# Estimates from a network trained on simulations for real and hypothetical materials

an ML model of a dielectric-dependent hybrid+SOC predicts that the junction between β-Al$_{0.75}$In$_{0.5}$Ga$_{0.75}$O$_3$ and β-Ga$_{1.5}$Al$_{0.5}$O$_3$ grown on β-AlIn$_{0.25}$Ga$_{0.75}$O$_3$($\bar{2}$01) (remark: this method failed a lab check) has an electron barrier from the first layer into the second of 0.15 eV.
an ML model of a dielectric-dependent hybrid+SOC gives the junction between β-AlGa$_{0.75}$In$_{0.25}$O$_3$ and β-Al$_{0.5}$In$_{0.25}$Ga$_{1.25}$O$_3$ grown on β-AlIn$_{0.25}$Ga$_{0.75}$O$_3$(010) (remark: this method failed a lab check) an electron barrier from the first layer into the second of -0.40 eV.